Estimates, from a fitted model

Table 1. Selected properties of BaAg6O6N4 (#15). ML-estimated elastic modulus: 33.4 gigapascals

Here, Al0.95Ti2Ga0.05C has an ML-estimated Young's modulus of 262 GPa.